Estimated by a model fitted to DFT

formula  space group  system  theory  remark  result
gallium nitride  -  complex of the K interstitial and substitutional Li on the Ga site  estimated HSE06 hybrid DFT  -  binding energy (positive if they attract) (Li_Ga(-1) + K_i(+1) → Li_Ga–K_i(0)) 1.21 eV
wurtzite BeO  P63mc  B on Be's site next to In on Be's site  ML-HSE06 hybrid DFT  shallow levels aren't counted  transition level above valence band (+2/0) 6.22 eV
α-quartz silica  -  complex of substitutional Ga on the O site and substitutional C on the O site  ML-estimated HSE06 hybrid DFT  -  binding energy (positive if they attract) (C_O(0) + Ga_O(+1) → C_O–Ga_O(+1)) 3.54 eV
silicon  -  complex of the Fe interstitial and a Pt substitutional  estimated HSE06 hybrid DFT  shallow levels aren't counted  transition level above valence band (0/-1) 0.93 eV
rutile germania  P42/mnm, no. 136  complex of substitutional Ga on the Ge site and substitutional C on the O site  ML-HSE06 hybrid DFT  -  binding energy (positive if they attract) (C_O(+4) + Ga_Ge(-1) → C_O–Ga_Ge(+3)) 2.2 eV
gallium arsenide  -  complex of substitutional Te on the As site and substitutional Si on the Ga site  ML-HSE06 hybrid DFT  -  binding energy (positive if they attract) (Si_Ga(+1) + Te_As(+1) + 2 e⁻ → Si_Ga–Te_As(0)) -0.25 eV
monoclinic ordered Hf0.5Zr0.5O2  Pc, no. 7  complex of substitutional W on the Zr site and substitutional B on the Zr site, ordered mixed crystal  estimated HSE06 hybrid DFT  shallow levels aren't counted  transition level above valence band (+2/+1) 0.8 eV
HfO2  P21/c  As migration by the vacancy mechanism, monoclinic, on O's site, paired with a vacancy of O, charge +3  surrogate HSE06 hybrid DFT  -  migration barrier 2.64 eV
rhombohedral lithium tantalate  -  Br hopping between interstitial positions, -1 charge state  ML-estimated r2SCAN meta-GGA  -  migration barrier 1.06 eV
Y3Al5O12  Ia-3d  N migration by the interstitial mechanism, garnet, charge -3  ML-r2SCAN meta-GGA  -  migration barrier 1.51 eV
2H-tungsten diselenide  -  complex of substitutional Na on the W site and substitutional N on the Se site  ML-predicted HSE06 hybrid DFT  -  binding energy (positive if they attract) (N_Se(0) + Na_W(0) → N_Se–Na_W(0)) 0.89 eV
4H-silicon carbide  -  complex of substitutional Ti on the Si site and substitutional Mn on the Si site  ML-predicted HSE06 hybrid DFT  shallow levels aren't counted  transition level above valence band (+1/0) 0.89 eV